Q: What does ML-r2SCAN+rVV10 give for amorphous Si54N46 (ρ = 2.167 g/cm³) (remark: a learned potential made the glass)?
A: The ΔEf is -0.65 eV per atom.

Task: estimate the ML-r2SCAN+rVV10 result for MgZn3S4 (space group R3m) (remark: without LO-TO splitting).
Answer: top zone-centre optical mode 396 1/cm

Task: estimate the ML-r²SCAN result for Rh7AsP3 (space group I4/mmm).
Answer: formation energy from the elements -0.68 eV per atom

Q: What does ML-r2SCAN+U+rVV10 give for RbMnH4 (space group P-1)?
A: The valence-band hole effective mass is 8.2 m_0.

Task: estimate the ML-r2SCAN+rVV10 with HSE06 band edges result for a CuAu(101) coating on LiGaO2(010).
Answer: electron barrier height 1.99 eV

Q: What does ML-r²SCAN give for amorphous Fe48Al22B30 (remark: a learned potential made the glass)?
A: The ΔEf is -0.06 eV per atom.

Task: estimate the ML-r2SCAN+rVV10 with HSE06 band edges result for Ag(111) on YPO4(100) (zircon structure).
Answer: electron barrier height 3.57 eV

Q: What does ML-r²SCAN give for ZrO2 covered by Be3Ni (remark: a learned potential made the glass; this method failed a lab check)?
A: The EWF is 3.74 eV.

Q: What does ML-r2SCAN+rVV10 with HSE06 band edges give for Mn5Ge3(0001) (P63/mcm) on MgGeO3(110) (C2/c) (remark: this method failed a lab check)?
A: The electron barrier height is 0.44 eV.

Task: estimate the ML-r²SCAN result for a (112)-oriented surface of CsGd(CO3)2 (space group P-1).
Answer: specific surface energy 0.38 J m⁻²

Q: What does ML-HSE06 with spin–orbit coupling give for the interface of Ge with Mg0.8125Hg0.1875S on a (001) GaAs substrate (remark: this method failed a lab check)?
A: The conduction band offset ΔEc (positive if lower in Ge) is -0.07 eV.

Q: What does ML-r²SCAN give for SrAl2P2 (space group P63/mmc) (remark: without LO-TO splitting)?
A: The top zone-centre optical mode is 429 1/cm.

Q: What does an ML model of a dielectric-dependent hybrid with spin–orbit coupling give for the interface of SrTi0.25Hf0.75O3 with Ba0.5Sr0.5Zr0.5Sn0.5O3 on a (001) PbZr0.25Sn0.75O3 substrate (remark: this method failed a lab check)?
A: The valence band offset ΔEv (positive if lower in Ba0.5Sr0.5Zr0.5Sn0.5O3) is 0.36 eV.

Q: What does ML-r²SCAN give for copper containing dissolved barium at 550 kelvin?
A: The ΔG_seg at grain boundaries is -2.32 eV.

Q: What does ML-HSE06 with spin–orbit coupling give for the interface of Ge0.625Si0.375 with AlP on a (110) Ge substrate (remark: this method failed a lab check)?
A: The valence band offset ΔEv (positive if lower in AlP) is 1.29 eV.

Task: estimate the ML-r2SCAN+rVV10 result for the neutral Mo vacancy in molybdenum(IV) oxide (space group R3m) (Mo-rich limit).
Answer: energy of formation 7.30 eV